Machine-learning estimates, not calculations

[ML-predicted HSE06] α-Al2O3 [R-3c], single P atom replacing O with C at an interstitial site as its nearest neighbour (remark: shallow levels aren't counted): transition level above valence band (+3/+1) = 2.88 eV
[ML-predicted HSE06] InGaZnO4 [P2/m], complex of the Be-on-Zn substitution and Y at a site normally held by Ga at nearest-neighbour separation, an ordered alloy: binding energy at E_F = mid-gap = 0.24 eV
[ML-predicted r2SCAN] Si, Zr interstitial in charge state +1, diamond-cubic: migration enthalpy = 2.41 eV
[ML-HSE06] h-BN, nearest-neighbor pair of titanium in place of one boron atom and an oxygen atom occupying a nitrogen site (remark: shallow levels aren't counted): transition level above valence band (-1/-2) = 5.45 eV
[surrogate HSE06] monoclinic HfO2, interstitial C next to interstitial K (remark: shallow levels aren't counted): thermodynamic charge transition level (+3/+2) from the valence band = 2.67 eV
[surrogate HSE06] 4H-SiC, first-neighbour pair formed by Au at a site normally held by Si and an interstitial C atom: complex binding energy with E_F at mid-gap = 2.91 eV
[ML-estimated HSE06] 2H-WS2, one Ta atom in place of a host W atom paired with substitutional Mn on the W site at nearest-neighbour distance: defect-pair binding energy for Mn_W(+1) + Ta_W(-1) → Mn_W–Ta_W(0) = 0.42 eV
[ML-HSE06] zinc-blende GaAs, Nb interstitial in charge state +4: energy barrier for diffusion (excluding formation) = 2.22 eV